Estimates for ideal, clean interfaces

ML-r2SCAN+rVV10 predicts that F-43m CdS(111)A on F-43m GaAs(111)A has a work of separation (WoS) of 0.88 J/m^2.
ML-r2SCAN+rVV10 gives B2 YAg (111) on an antifluorite K2S (111) substrate (remark: this method failed a lab check: work of separation) a work of separation (WoS) of 1.03 J/m^2.
ML-r2SCAN+rVV10 gives P63/mcm Hf5Ge3(10-10) on Fm-3m Rh(110) a work of separation (WoS) of 5.53 J/m^2.
ML-r2SCAN+rVV10 predicts that I4/mmm TaNi2(001) on R3m InGaZnO4(11-20) (remark: this method failed a lab check: work of separation) has a work of separation (WoS) of 2.34 J/m^2.
ML-r2SCAN+rVV10 gives P6222 NbSi2(0001) on Fm-3m Co2MnSn(110) a work of separation (WoS) of 3.71 J/m^2.
ML-r2SCAN+rVV10 gives P6/mmm ZrB2(10-11) on R-3m PtCoO2(01-12) a work of separation (WoS) of 3.25 J/m^2.
ML-r2SCAN+rVV10 predicts that Pm-3m LaMg(100) on I4/mcm Mo2B(211) has a work of separation (WoS) of 2.91 J/m^2.
ML-r2SCAN+rVV10 gives Hf (0001)/W5Si3 (101) (remark: this method has passed no lab check, and failed one on pairs that react) an interfacial cleavage energy of 4.52 J/m^2.
ML-r2SCAN+rVV10 predicts that Bi(0001) on RuO2(101) (rutile structure) (remark: this method has passed no lab check, and failed one on pairs that react) has an interfacial cleavage energy of 0.78 J/m^2.
ML-r2SCAN+rVV10 gives bcc Mo (100) on an orthorhombic Te2SO7 (010) substrate (remark: this method failed a lab check: work of separation) a work of separation (WoS) of 1.1 J/m^2.
ML-r2SCAN+rVV10 predicts that fluorite-type PtIn2 (111) on a FeB-type ZrGe (001) substrate has a work of separation (WoS) of 1.69 J/m^2.
ML-r2SCAN+rVV10 predicts that Cmcm LaRh(010) on Pmmn RuB2(001) has a work of separation (WoS) of 2.9 J/m^2.